Estimates for ideal, clean interfaces

ML-r2SCAN+rVV10 predicts that NiS(11-20) [R3m] covered by Y3Ge4(001) [Cmcm] has a work of separation of 2.07 J m-2. ML-r2SCAN+rVV10 predicts that Cu3Ge(100) [Pmmn] covered by YAg(111) [Pm-3m] has a work of separation of 2.36 J m-2. ML-r2SCAN+rVV10 gives PtIn2(111) [Fm-3m] covered by IrO2(101) [P42/mnm] a work of separation of 1.57 J m-2. ML-r2SCAN+rVV10 predicts that Mo2C(101) [Pbcn] covered by TaN(10-11) [P-62m] has a work of separation of 3.67 J m-2. ML-r2SCAN+rVV10 predicts that LaAlO3(0001) [R-3c] covered by CrB4(001) [Pnnm] (remark: this method failed a lab check: work of separation) has a work of separation of 1.48 J m-2. ML-r2SCAN+rVV10 predicts that Pm-3m LaPd3(111) on P-3m1 Sm2O2S(0001) (remark: this method failed a lab check: work of separation) has a work of separation of 1.19 J m-2. ML-r2SCAN+rVV10 gives RuSi(100) [P213] covered by Sm2O2S(0001) [P-3m1] a work of separation of 1.67 J m-2. ML-r2SCAN+rVV10 predicts that LaAlO3(10-11) [R-3c] covered by PbSb2O6(11-20) [P-31m] has a work of separation of 2.05 J m-2. ML-r2SCAN+rVV10 gives Cu2HgSiTe4(110) [I-42m] covered by Ba2ZnSb2(010) [Ibam] a work of separation of 0.78 J m-2. ML-r2SCAN+rVV10 predicts that Cmcm HfGe2(010) on Pm-3m NbO(100) has a work of separation of 3.49 J m-2. ML-r2SCAN+rVV10 gives Zn(0001) [P63/mmc] covered by Cu3Sn(100) [Pmmn] a work of separation of 1.58 J m-2. ML-r2SCAN+rVV10 gives Sc4C3(100) [I-43d] covered by InF3(10-14) [R-3c] a work of separation of 3.28 J m-2. ML-r2SCAN+rVV10 predicts that Pbam Ti9Se2(010) on Pm-3m TiRu(100) has a work of separation of 3.97 J m-2. ML-r2SCAN+rVV10 predicts that Cc Cu2SiS3(010) on C2/c LiTa3O8(110) has a work of separation of 0.68 J m-2. ML-r2SCAN+rVV10 gives Ce(001) on TaC(110) (rock salt structure) (remark: this method has passed no lab check, and failed one on pairs that react) a work of separation of 4.5 J m-2. ML-r2SCAN+rVV10 gives Sr2In2O5(100) [Ima2] covered by NbSe2(0001) [P63/mmc] (remark: this method failed a lab check: work of separation) a work of separation of 0.79 J m-2.